Sr3In2O6 (space group I4/mmm), (001) surface, from the bulk band edges by ML-DFT-HSE06 => ionization potential 5.23 eV
(001)-oriented W2FeNdO8 surface (space group #2), from the bulk band edges by ML-DFT-r2SCAN (remark: 4f levels left out) => ionization potential 4.58 eV
(111)-oriented Ag3In3Te4S2 surface (space group #8), from the bulk band edges by ML-DFT-HSE06 => ionization potential 5.58 eV
(111)-oriented CsAs3O8 surface (space group #14), from the bulk band edges by ML-DFT-r2SCAN => ionization potential 7.69 eV
In2AsP (space group P2/m), (102) surface, from the bulk band edges by ML-DFT-HSE06 => ionization potential 5.29 eV
(0001)-oriented phenakite-type Be2GeO4 surface, from the bulk band edges by ML-DFT-r2SCAN => ionization potential 7.49 eV
GdMoN3 (space group C2/c), (100) surface, from the bulk band edges by ML-DFT-r2SCAN => ionization potential 5.43 eV
Ca2BiO2(AsO4) (space group Cmc21), (110) surface, from the bulk band edges by ML-DFT-r2SCAN => ionization potential 5.53 eV
(20-1)-oriented Co2V2HfNa6N12O29 surface (space group #4), from the bulk band edges by ML-r²SCAN+U => ionization potential 5.79 eV
(100)-oriented GeTeO4 surface (space group #109), from the bulk band edges by ML-DFT-HSE06 => ionization potential 7.07 eV
Rb2PdSe2 (space group Immm), (013) surface, from the bulk band edges by ML-DFT-r2SCAN => ionization potential 3.94 eV
(100)-oriented CdYCsTe3 surface (space group #63), from the bulk band edges by ML-DFT-HSE06 => ionization potential 4.81 eV
(010)-oriented C5H11NO5 surface (space group #9), from the bulk band edges by ML-r²SCAN+rVV10 => ionization potential 6.48 eV
BaTiO3 (space group C2221), (010) surface, from the bulk band edges by ML-DFT-r2SCAN => ionization potential 4.66 eV
(100)-oriented Co7H4P6O24 surface (space group #2), from the bulk band edges by ML-r²SCAN+U => ionization potential 7.03 eV
(010)-oriented Al4Ge9SiO26 surface (space group #2), from the bulk band edges by ML-DFT-r2SCAN => ionization potential 8.23 eV